crystal	space group	case	method	remark	result
antimony(III) sulfide	#166	Sb–S antisite pair, charge: 0	ML-r²SCAN+rVV10	-	defect formation energy E_form of a closely spaced antisite pair 1.85 eV
MgTlB5O10	#14	-	ML-r²SCAN	-	shear modulus of elasticity 69 GPa
AlNd2SbO7	#74	-	ML-r²SCAN	-	E_form -3.02 eV/atom
iron	#191	dilute Au impurity	ML-r²SCAN	-	heat of solution ΔH_sol from the pure element 0.95 eV
hexagonal NiAs(10-11) on tetragonal HgCdTe2(001) [zincblende (100)]	-	-	ML-r²SCAN+rVV10 with HSE06 band edges	this method failed a lab check	φBn -0.17 eV
SnCo3ZrLa (110)	#65	-	ML-PBEsol	-	surface energy 1.41 J m-2
Cu4U2As5	#139	As–U antisite pair, charge: 0	ML-r²SCAN	-	defect formation energy E_form of a closely spaced antisite pair 3.16 eV
Ag5Co2La4 (001)	#10	-	ML-r²SCAN+rVV10	-	surface energy 0.98 J m-2
K2Zn5P4	Cmcm	K migration by the vacancy mechanism, charge: 1, path: the easiest	ML-HSE06 on a learned potential's paths	-	barrier height for migration 0.65 eV
Nb2Y2C3 (10-10)	#166	-	ML-PBEsol	-	work function Φ 3.05 eV
MoMgCaP2Se9	#5	-	ML-r²SCAN and r²SCAN+rVV10	-	electronic contribution to the dielectric constant 7.58
Hf in the W matrix (T = 400 K)	-	-	ML-r²SCAN	-	Gibbs energy of GB segregation -0.69 eV
a-AlMgSrGaOx (Al:Mg:Sr:Ga = 57:22:11:10)	-	-	ML-r²SCAN	a learned potential made the glass	formation energy per atom -2.99 eV/atom
ZnAu2Zr4O12	P4/nbm	-	ML-r²SCAN	-	bulk modulus B0 182 GPa
Ca3Zr3Co3Cu2Ag3	Amm2	-	ML-r²SCAN	-	estimated band-gap energy 0.00 eV
interface between Na(110) and cubic perovskite-structured SrVO3(110)	-	-	ML-r²SCAN+rVV10	this method failed a lab check	work of separation W_sep 1.00 J m-2